Machine-learning estimates, not calculations

Task: estimate the surrogate r2SCAN+rVV10 result for P63/mmc Co(0001) on P-3m1 Ta2C(01-11).
Answer: work of separation 4.15 J/m²

Task: estimate the surrogate r2SCAN+rVV10 result for ZnSe₂ (110) (Pa3̄) on PbSe (110) (Fm3̄m).
Answer: work of separation 0.55 J/m²

Q: What does surrogate r2SCAN+rVV10 give for Pt₂Si (100) (I4/mmm) on Ta₂Si (101) (I4/mcm)?
A: The work of separation is 4.01 J/m².

Q: What does surrogate r2SCAN+rVV10 give for Rh (110) (Fm3̄m) on MgO₂H₂ (0001) (P3̄m1) (remark: this method failed a lab check: work of separation)?
A: The work of separation is 0.62 J/m².

Q: What does surrogate r2SCAN+rVV10 give for Sr₂ZnN₂ (001) (I4/mmm) on CaO₂ (001) (I4/mmm)?
A: The work of separation is 0.83 J/m².

Task: estimate the surrogate r2SCAN+rVV10 result for CdS (101̄0) (P6₃mc) on SrMg₂Sb₂ (0001) (P3̄m1).
Answer: work of separation 0.79 J/m²

Task: estimate the surrogate r2SCAN+rVV10 result for Ni(001) on Ta-ended Ta2N(10−11) (ε-Fe2N structure) (remark: this method has passed no lab check, and failed one on pairs that react).
Answer: work of separation 5.17 J/m²

Task: estimate the surrogate r2SCAN+rVV10 result for Pnma NiSi(111) on Pm-3m LuMg(100).
Answer: work of separation 3.76 J/m²

Task: estimate the surrogate r2SCAN+rVV10 result for Sn (100) on top of LaB₆ (111) (remark: this method has passed no lab check, and failed one on pairs that react).
Answer: work of separation 0.93 J/m²

Task: estimate the surrogate r2SCAN+rVV10 result for Im-3m K(100) on P21/c La2Si2O7(011) (remark: this method failed a lab check: work of separation).
Answer: work of separation 0.89 J/m²

Task: estimate the surrogate r2SCAN+rVV10 result for Sn (101) (I4₁/amd) on CoSn₂ (110) (I4/mcm).
Answer: work of separation 1.6 J/m²

Q: What does surrogate r2SCAN+rVV10 give for TiB (210) (Pnma) on TaB₂ (101̄1) (P6/mmm)?
A: The work of separation is 3.74 J/m².